About these data: all values are estimated by a machine-learned model of the named method and are neither calculated nor measured. Some random noise has been added.

The table lists the ML-r2SCAN+rVV10 interfacial work of separation for Ti-terminated pentatitanium trisilicide (10-11) coated with titanium aluminide (101), with N at an areal density of 9.8 nm^-2 at the boundary (remark: this method has passed no lab check, and failed one on pairs that react) as 2.93 J/m².
In this work, the binding energy (neutral defects, > 0 is attractive) for an Y substitutional on Hf adjacent to a Co substitutional on Zr (Y_Hf–Co_Zr) in HZO (Pc, atomically ordered alloy) at the ML-HSE06 level is 0.57 eV.
Next is Br on Si's site next to C on Si's site in diamond cubic Si (Fd-3m), where ML-HSE06 puts the complex binding energy for neutral defects (positive = bound) at 1.5 eV.
When the lead(111)/sodium chloride (001) interface with 2.4 Cl atoms per square nanometre (remark: not checked against measurements) is treated with ML-r2SCAN, the film-substrate work of separation (including relaxation, with the impurity remaining on the surface where it is more stable) is 0.14 J/m².
We consider the Fe_Ge–Pt_i center in diamond-cubic Ge, for which the ML-HSE06 binding energy (positive if they attract) (between neutral defects) is 1.6 eV.
Checked the ML-HSE06 pairing energy for neutral defects (isolated defects minus complex) for a pair made of the Li interstitial and B incorporated on the Cu sublattice in cuprite (red copper oxide) and got about 2.04 eV.
If ML-HSE06 is used for a defect pair of ruthenium in an interstitial position and sulfur in an interstitial position in antiferrodistortive STO, the resulting binding energy (positive if they attract) (between neutral defects) is 2.39 eV.
Evaluating the trap binding energy (last interstitial only, all species neutral, positive if trapped) for the Zr_i defect added to a cluster of one Bi substituted next to a vacancy in diamond cubic silicon (Fd-3m) with ML-HSE06 gives 2.75 eV.
